These calculated values have been blurred a little, so none is exact.

Within approximate HSE06, the binding energy E_b for neutral defects (isolated defects minus complex) for the Zr–Cl complex (Zr_Al–Cl_O) in alpha-Al2O3 comes to 2.2 eV.
With approximate r²SCAN, the max. E_TS over solute jumps for the Li–vacancy pair moving on the Zn sublattice in ZnS (F-43m, cubic, zinc-blende, triply negative) (remark: The guest and the vacancy have formal charges of one sign, so they may repel, and be kept together only by the definition) is about 0.42 eV.
We report the approximate HSE06 (2+/4+) transition level above the valence band for the S–S complex (S_O–S_O) in monoclinic Ga2O3 (remark: S_O–S_O(+4) may not be converged; the host may rearrange around S_O–S_O(+4)) as about 0.96 eV.
According to approximate HSE06, the binding energy E_b for neutral defects (isolated defects minus complex) for the S–Mg complex (S_O–Mg_Zn) in ZnO equals about 0.0 eV.
Q: What is the approximate r²SCAN+rVV10 with HSE06 band edges CBM of the top layer relative to the bottom layer for MoSeS/ZrSe2 bilayer? A: about 0.54 eV.
Approximate HSE06 migration energy barrier E_m parallel to the (0 0 1) plane for the B–vacancy pair moving on the La sublattice in La2O3 (P-3m1, trigonal, hexagonal, triply negative): 1.34 eV.
